Th3V3H4NO14 (#162)
functional: ML-DFT-r2SCAN
predicted band gap: 3.26 eV

CaMn2F6 (#87)
functional: ML-r2SCAN+U+rVV10 and HSE06
electronic permittivity: 2.16

Sr2TaNiS5 (#4)
functional: ML-DFT-r2SCAN
mean electron mass: 3.0 electron masses

Ba3SnO5 (#5)
functional: ML-DFT-r2SCAN
mean electron mass: 0.46 electron masses